BaPd(010)/CaIr<sub>2</sub>P<sub>2</sub>(10-10) by ML-r2SCAN+rVV10 → interface dipole potential -1.92 eV
F-43m CdSe(100) on F-43m AlP(110) by ML-r2SCAN+rVV10 → interface dipole potential -0.13 eV
AlInN<sub>2</sub>(110) [wurtzite (10-10)]/PbF<sub>2</sub>(111), fit 3 by ML-r2SCAN+rVV10 → interface dipole potential 0.28 eV
LiF(100)/ZrS<sub>2</sub>(0001) by ML-r2SCAN+rVV10 → interface dipole potential -0.11 eV
F-43m TbNiSb(110) on I4/mcm Ba3SiO5(112), fit 2 by ML-r2SCAN+rVV10 → interface dipole potential 3.27 eV
Pm-3m VRh3(110) on P-1 Nb2Se9(010) by ML-r2SCAN+rVV10 → interface dipole potential -0.84 eV
CaSc<sub>2</sub>O<sub>4</sub>(100)/InSe(0001) [P-6m2] by ML-r2SCAN+rVV10 → interface dipole potential -0.16 eV
ZnSnF<sub>6</sub>(01-12)/YScO<sub>3</sub>(100) by ML-r2SCAN+rVV10 → interface dipole potential 2.09 eV
Sr<sub>3</sub>Ti<sub>2</sub>O<sub>7</sub>(001)/Cu<sub>2</sub>CdSnTe<sub>4</sub>(101) by ML-r2SCAN+rVV10 → interface dipole potential -2.20 eV
Bi<sub>2</sub>S<sub>3</sub>(100)/SnSe<sub>2</sub>(0001) by ML-r2SCAN+rVV10 → interface dipole potential -0.03 eV
hexagonal MoTe<sub>2</sub>(0001)/KO(111) by ML-r2SCAN+rVV10 → interface dipole potential 2.13 eV
WC(10-10)/Sr<sub>3</sub>Sn<sub>2</sub>O<sub>7</sub>(100) by ML-r2SCAN+rVV10 → interface dipole potential 2.47 eV